Machine-learning estimates for possibly hypothetical materials:

We ran ML-HSE06 on orthorhombic Mg2Al2O5 (magnesium aluminum oxide) (Ima2, orthorhombic) and found that its predicted electronic band gap is 5.40 eV.

When orthorhombic Sc5ZrRh6 intermetallic (Immm, orthorhombic) is calculated with ML-r2SCAN, the predicted electronic band gap is 0.00 eV.

We ran ML-r2SCAN+rVV10 on amorphous Sn77Zn16Ga7 oxide (remark: a learned potential made the glass) and found that its material density is 6.41 g/cc.

We ran ML-r2SCAN+rVV10 on R-3m Sb(01-15) on Pm-3m BaSnO3(100) (remark: this method failed a lab check) and found that its work of separation W_sep is 0.66 J m⁻².

We ran ML-DD-RSH-CAM on C on N's site in As3N5 (C2/c) (remark: further charges may be stable) and found that its acceptor level (-/0) above Ev is 1.48 eV.

When rhombohedral Tl2Ti(IO3)6 (R-3, rhombohedral) is calculated with ML-HSE06, the optical permittivity ε_opt is 4.20.

We ran ML-r2SCAN+rVV10 with HSE06 band edges on Cu(001) on top of LiF(110) and found that its electron Schottky barrier is 5.94 eV.

When the (010) orthorhombic Tb3SbSe2 surface (Immm, orthorhombic) is calculated with ML-RPBE, the RPBE-calculated hydrogen adsorption energy ΔE_H* is 0.29 eV.

When monoclinic Mn3(C2O4)(SeO3)2 (C2/m, monoclinic) is calculated with ML-r2SCAN+U, the predicted electronic band gap is 3.11 eV.

We ran ML-r2SCAN on a dilute solid solution of copper in cubic Cr (Im-3m, cubic) and found that its dissolution energy from the elemental solute is 0.90 eV.

When monoclinic Li5Zn3In5Cu2F30 (P21/c, monoclinic) is calculated with ML-r2SCAN, the mh is 30.6 m_e.

We ran ML-r2SCAN on a (001)-oriented surface of orthorhombic HfIrSi (hafnium iridium silicide) (Pnma, orthorhombic) and found that its E_surf is 2.58 J m⁻².

When hexagonal Ta7CuIr14Pd7Pt5 (P63/mmc, hexagonal) is calculated with ML-r2SCAN, the incompressibility is 291 GPa.

We ran ML-HSE06 + spin-orbit coupling on the AlP0.8125Sb0.1875/Al0.875Ga0.125As0.875Sb0.125 interface, pseudomorphic on GaAs(110) (remark: this method failed a lab check) and found that its Ev(AlP0.8125Sb0.1875) - Ev(Al0.875Ga0.125As0.875Sb0.125) is -0.25 eV.

We ran ML-r2SCAN on crystalline Au3Ti/Al2O3 (remark: a learned potential made the glass; this method failed a lab check) and found that its effective work function (EWF) is 4.47 eV.

We ran ML-r2SCAN on a (001)-oriented surface of tetragonal Hf4TaN5 (hafnium tantalum nitride) (I4/m, tetragonal) and found that its workfunction is 2.25 eV.

When a-Te-Ge-Sb (24 at.% Ge and 9 at.% Sb, balance Te) is calculated with an ML model of a learned potential, the mass density ρm is 5.54 g/cc.

We ran ML-HSE06 + spin-orbit coupling on the Al0.0625Ga0.9375Sb/In0.75Al0.25Sb interface, pseudomorphic on In0.3125Ga0.6875Sb(001) (remark: this method failed a lab check) and found that its Ec(In0.75Al0.25Sb) - Ec(Al0.0625Ga0.9375Sb) is 0.21 eV.

When a Cu(111)/Bi4O7(010) stack is calculated with ML-r2SCAN+rVV10 (remark: this method failed a lab check), the work of separation W_sep is 0.95 J m⁻².

We ran ML-RPBE on the (0001) trigonal GaGeS3 surface (P-31m, trigonal) and found that its RPBE-calculated hydrogen adsorption energy ΔE_H* is 1.20 eV.

When TaAl3 on c-BN(001) is calculated with ML-r2SCAN, the interface energy E_int is 3.19 J m⁻².

When orthorhombic Co3Ir2O7 (cobalt iridium oxide) (Pmn21, orthorhombic) is calculated with ML-r2SCAN+U, the predicted electronic band gap is 0.00 eV.

We ran ML-LDA on the (101) surface of OsB2 (Pmmn) and found that its E_surf is 2.86 J m⁻².

When Zr2Ag on GaN(000-1) is calculated with ML-r2SCAN with HSE06 band edges (remark: this method failed a lab check), the electron Schottky barrier is 0.26 eV.

We ran ML-r2SCAN+rVV10 on TaTeCl9 (P-1) and found that its mh is 4.7 m_e.

When K3Ca2NbO6 (Cm) is calculated with ML-r2SCAN0, the optical permittivity ε_opt is 3.08.

We ran an ML model of the study of adsorption in HSE06+D4 (starting from r2SCAN+rVV10's structures) on a (001)-oriented surface of tetragonal ScCuGa2 intermetallic (I4/mmm, tetragonal) and found that its HSE06-D4 Ead of H is -0.36 eV.

When monoclinic CaNiSi4O10 (P2, monoclinic) is calculated with ML-r2SCAN+U and HSE06, the static dielectric constant ε0 is 6.22.

When TiB on GaSb(001) is calculated with ML-r2SCAN with HSE06 band edges (remark: this method failed a lab check), the electron Schottky barrier is 0.41 eV.

When a RbTbS2(10-14)/KHoS2(10-11) junction is calculated with ML-r2SCAN+rVV10 with HSE06 band edges (remark: 4f levels left out), the Ev(RbTbS2) - Ev(KHoS2) is 0.31 eV.

When amorphous B60Al36Y4 oxynitride with 77% N is calculated with ML-r2SCAN+rVV10 (remark: a learned potential made the glass), the tensile modulus is 163 GPa.

When the (010) surface of CdZn2Se3 (Cmc21) is calculated with ML-r2SCAN+rVV10, the E_surf is 0.47 J m⁻².